ML-hybrid DFT (HSE06) gives CuSeO4 (cupric selenate) (C2/c, No. 15) a high-frequency dielectric constant of 3.1.
ML-DFT (r2SCAN) gives the (111) face of RbKBa5Nb8O26 (P2/m, No. 10) an IP of 5.6 eV.
ML-DFT (r2SCAN) predicts that the (131) face of La3Sn2Cl (C2/m, No. 12) has a workfunction of 3.5 eV.
ML-r2SCAN+rVV10 gives Ag2CdSnTe4 (I-42m, No. 121) (remark: without LO-TO splitting) a highest phonon wavenumber at q = 0 (without LO–TO splitting) of 183 cm⁻¹.
ML-DFT (r2SCAN) predicts that glassy K29Te58Se13 (at.%) (remark: a learned potential made the glass) has a static relative permittivity of 23.
ML-r2SCAN+rVV10 with HSE06 band edges gives Sr-terminated SrHfO3(101) covered by Au(001) an electron Schottky barrier of 3.3 eV.
ML-hybrid DFT (HSE06) gives RaSiO3 (I4/m, No. 87) (remark: without LO-TO splitting) a highest phonon wavenumber at q = 0 (without LO–TO splitting) of 1061 cm⁻¹.
ML-DFT (r2SCAN) gives the (100) face of ScRuB6 (Imm2, No. 44) a surface formation energy of 2.4 J/m^2.
ML-DFT (r2SCAN) predicts that LiSc3S4 (Cmmm, No. 65) has a formation energy per atom of -2.1 eV/atom.
ML-r2SCAN+U+rVV10 gives FrCrBr3 (C2/m, No. 12) a conduction-band effective mass of 4 m₀.
ML-r2SCAN+rVV10 gives HgBiAs (C2/m) a plasma frequency ωp of 3.7 eV.
ML-r2SCAN+rVV10 with HSE06 band edges gives the Cr2AlC(0001) [P6_3/mmc]/CaF2(111) [Fm-3m] contact (remark: this method failed a lab check) an electron Schottky barrier of 2.7 eV.
ML-DFT (r2SCAN) gives the (311) surface of Mg2GaSi (Amm2) a workfunction of 4.0 eV.
ML-DFT (r2SCAN) gives SrCu2B6 (Immm, No. 71) a bulk modulus B0 of 162 GPa.
ML-r2SCAN+rVV10 gives amorphous La61W23H16 at 2.361 g/cm³ (remark: a learned potential made the glass) an E of 50 GPa.
ML-DFT (r2SCAN) predicts that Sb3TeAs5S5 (C2, No. 5) has an εs of 23.